Estimates for ideal, clean interfaces

Within surrogate r²SCAN+rVV10, the I4/mmm MoSi2(001)/P63/mmc Zn(0001) interface is found to have an interfacial work of separation of 1.81 J m-2. Within surrogate r²SCAN+rVV10, Pm-3m ScPt(110) on Pnma NiGe(001) is found to have an interfacial work of separation of 2.6 J m-2. Within surrogate r²SCAN+rVV10, the P63/mmc NbSe2(0001)/P63mc CdSe(10-10) interface (remark: this method failed a lab check: work of separation) is found to have an interfacial work of separation of 0.3 J m-2. the Fm-3m NdS(100)/P63/mmc NiAs(10-10) interface was studied in surrogate r²SCAN+rVV10, where its interfacial work of separation equals 1.42 J m-2. the Pm-3n Mo3Si(100)/I4/mcm Mo5Ge3(100) interface was studied in surrogate r²SCAN+rVV10, where its interfacial work of separation equals 3.5 J m-2. the Fm-3m Au(110)/I41/amd YVO4(110) interface was studied in surrogate r²SCAN+rVV10 (remark: this method failed a lab check: work of separation), where its interfacial work of separation equals 0.69 J m-2. Within surrogate r²SCAN+rVV10, the P63mc MgTe(10-10)/Fm-3m SrO(100) interface is found to have an interfacial work of separation of 0.72 J m-2. Within surrogate r²SCAN+rVV10, P-62m Pt2Ge(10-10) on F-43m BAs(110) (remark: this method failed a lab check: work of separation) is found to have an interfacial work of separation of 2.25 J m-2. Within surrogate r²SCAN+rVV10, the I4/mcm Ta2Si(211)/Pnma SrCO3(001) interface (remark: this method failed a lab check: work of separation) is found to have an interfacial work of separation of 0.73 J m-2. the I41md TaP(001)/P63/mmc Ti3Al(10-10) interface was studied in surrogate r²SCAN+rVV10, where its interfacial work of separation equals 4.65 J m-2. the Fm-3m ScSb(100)/Pm-3m LaSn3(100) interface was studied in surrogate r²SCAN+rVV10, where its interfacial work of separation equals 1.11 J m-2. Within surrogate r²SCAN+rVV10, the Immm CsS(010)/R-3m Ca2AsI(0001) interface is found to have an interfacial work of separation of 0.18 J m-2. Within surrogate r²SCAN+rVV10, Fm-3m Al(111) on Pnma Pd3B(001) is found to have an interfacial work of separation of 3.41 J m-2. Within surrogate r²SCAN+rVV10, the P63/mmc Hf2S(10-12)/I41/amd HfSiO4(101) interface (remark: this method failed a lab check: work of separation) is found to have an interfacial work of separation of 2.07 J m-2. Within surrogate r²SCAN+rVV10, the Cmcm SnSe(111)/R-3m RbHoO2(0001) interface is found to have an interfacial work of separation of 0.29 J m-2. the C2/m As2Te3(100)/P4/nmm AgLaOS(001) interface was studied in surrogate r²SCAN+rVV10, where its interfacial work of separation equals 0.65 J m-2. the Fm-3m PbTe(111)/P4/nmm PrSF(001) interface was studied in surrogate r²SCAN+rVV10, where its interfacial work of separation equals 0.33 J m-2. the Fm-3m Co2FeAl(110)/Pm-3m SrTl(110) interface was studied in surrogate r²SCAN+rVV10, where its interfacial work of separation equals 2.18 J m-2. Within surrogate r²SCAN+rVV10, the P63/mmc Hf(0001)/Cmmm Ta5B6(010) interface is found to have an interfacial work of separation of 5.55 J m-2. Within surrogate r²SCAN+rVV10, the Pm-3n Nb3Ge(100)/Pm-3n V3Sb(111) interface is found to have an interfacial work of separation of 4.45 J m-2. Within surrogate r²SCAN+rVV10, the P21212 Pd7Se4(110)/I-42d AgAlSe2(110) interface (remark: this method failed a lab check: work of separation) is found to have an interfacial work of separation of 1.14 J m-2. Within surrogate r²SCAN+rVV10, the Pm-3m TaIr3(100)/R-3m Sb(0001) interface is found to have an interfacial work of separation of 2.8 J m-2. Within surrogate r²SCAN+rVV10, P-3m1 Ni2In3(10-10) on P-62m Pt2Ge(10-11) is found to have an interfacial work of separation of 2.76 J m-2. Within surrogate r²SCAN+rVV10, the Pnma SrSnO3(010)/F-43m InP(110) interface is found to have an interfacial work of separation of 1.14 J m-2. Within surrogate r²SCAN+rVV10, Pm-3m YbPd(111) on Fm-3m CaO(100) (remark: this method failed a lab check: work of separation) is found to have an interfacial work of separation of 1.04 J m-2. the P63/mmc BaAgSb(0001)/R-3m B(10-11) interface was studied in surrogate r²SCAN+rVV10, where its interfacial work of separation equals 0.82 J m-2. Within surrogate r²SCAN+rVV10, the P21/m ZrTe3(001)/Amm2 BaTiO3(100) interface (remark: this method failed a lab check: work of separation) is found to have an interfacial work of separation of 0.47 J m-2. RuAl(110) on O-ended PtCoO2(01−11) (delafossite structure) was studied in surrogate r²SCAN+rVV10 (remark: this method has passed no lab check, and failed one on pairs that react), where its interfacial work of separation equals 2.93 J m-2. Within surrogate r²SCAN+rVV10, the I4/mmm TiAl3(001)/R3m NiS(11-20) interface is found to have an interfacial work of separation of 2.84 J m-2. the Fm-3m Rb2S(110)/F-43m NdPdBi(110) interface was studied in surrogate r²SCAN+rVV10, where its interfacial work of separation equals 0.71 J m-2. Within surrogate r²SCAN+rVV10, the NbB(111)/Sr(111) interface (remark: this method has passed no lab check, and failed one on pairs that react) is found to have an interfacial work of separation of 2 J m-2. I4/mmm NbGa3(101) on P212121 BaGeO3(001) was studied in surrogate r²SCAN+rVV10 (remark: this method failed a lab check: work of separation), where its interfacial work of separation equals 0.81 J m-2.